Estimates for ideal, clean interfaces

Task: estimate the ML-r²SCAN+rVV10 result for the Ca(111)/V3Sb(110) interface.
Answer: work of separation 2.25 J/m²

Task: estimate the ML-r²SCAN+rVV10 result for the TiAl(101)/Mg2Si(111) interface (remark: this method failed a lab check: work of separation).
Answer: work of separation 1.49 J/m²

Task: estimate the ML-r²SCAN+rVV10 result for P6/mmm VB2(10-11) on I41/amd WB(001).
Answer: work of separation 3.61 J/m²

Q: What does ML-r²SCAN+rVV10 give for the In(001)/TiAl(110) interface?
A: The work of separation is 2 J/m².

Task: estimate the ML-r²SCAN+rVV10 result for P63/mmc MoSe2(0001) on R3m MoS2(0001).
Answer: work of separation 0.39 J/m²

Task: estimate the ML-r²SCAN+rVV10 result for the Pt(111)/PdSb2(111) interface.
Answer: work of separation 2.64 J/m²

Task: estimate the ML-r²SCAN+rVV10 result for Pm-3m ZrRu(111) on Fm-3m Co2MnAl(100).
Answer: work of separation 4.4 J/m²

Task: estimate the ML-r²SCAN+rVV10 result for the Ti2Se(010)/α-W(111) interface.
Answer: work of separation 3.99 J/m²

Q: What does ML-r²SCAN+rVV10 give for the Cr2AlC(10-10)/ThRh3(110) interface?
A: The work of separation is 3.25 J/m².

Q: What does ML-r²SCAN+rVV10 give for the Sn(100)/HgF2(100) interface (remark: this method failed a lab check: work of separation)?
A: The work of separation is 2 J/m².

Q: What does ML-r²SCAN+rVV10 give for the interface between Al(111) and wolframite-structured InTaO4(−111) (remark: this method failed a lab check: a work of adhesion's change between two substrates)?
A: The work of separation is 1.44 J/m².

Q: What does ML-r²SCAN+rVV10 give for the Cu3Al(021)/YbSi2(11-20) interface?
A: The work of separation is 2 J/m².

Q: What does ML-r²SCAN+rVV10 give for the interface between CoAl(110) and FeB-structured HfSi(111) (remark: this method has passed no lab check, and failed one on pairs that react)?
A: The work of separation is 3.17 J/m².

Q: What does ML-r²SCAN+rVV10 give for the Ti2GaN(10-11)/MoP(10-11) interface?
A: The work of separation is 3.37 J/m².

Task: estimate the ML-r²SCAN+rVV10 result for Fm-3m Au(110) on Ibam V6Si5(110).
Answer: work of separation 2.75 J/m²

Task: estimate the ML-r²SCAN+rVV10 result for the CoB(210)/FePt(001) interface.
Answer: work of separation 4.53 J/m²